Machine-learning estimates, not calculations

Q: What does ML-estimated HSE06 give for a complex of substitutional Sb on the Sn sublattice and W in place of one Sn atom in rutile SnO2 in P42/mnm (remark: shallow levels aren't counted)?
A: The +2/+1 transition level relative to the CBM (downward) is 0.46 eV.

Task: estimate the estimated HSE06 result for Ga on Y's site next to Si on Y's site in bixbyite Y2O3 (remark: shallow levels aren't counted).
Answer: distance of the -1/-2 level below the conduction band 0.56 eV

Q: What does ML-HSE06 give for the C_S-La_Mo complex in molybdenite (MoS2) in P63/mmc (remark: shallow levels aren't counted)?
A: The 0/-1 level below the conduction band minimum is 0.83 eV.

Task: estimate the ML-HSE06 result for the nearest-neighbour pair of an interstitial Mn atom and a single H interstitial in zinc-blende GaAs (remark: shallow levels aren't counted).
Answer: +1/0 transition level relative to the CBM (downward) 0.72 eV

Q: What does ML-HSE06 give for Cl occupying one As site immediately neighbouring the As_B substitutional defect in zinc-blende BAs (remark: shallow levels aren't counted)?
A: The energy of the +2/+1 transition below the conduction band bottom is 1.08 eV.

Task: estimate the ML-estimated HSE06 result for nitrogen substituting for oxygen paired with selenium replacing an oxygen atom in β-Ga2O3 (remark: shallow levels aren't counted).
Answer: +1/-1 transition level relative to the CBM (downward) 1.64 eV

Q: What does ML-predicted HSE06 give for the Co_Ge-In_Ge pair in diamond-cubic Ge (remark: shallow levels aren't counted)?
A: The 0/-1 thermodynamic level below the CBM is 0.59 eV.